Machine-learning estimates, not calculations

crystal; system; theory; binding energy (attraction positive) for N_O(+1) + Ni_i(+2) → N_O–Ni_i(+3) [eV]
c-In2O3; N on O's site next to interstitial Ni; ML-estimated HSE06; -0.17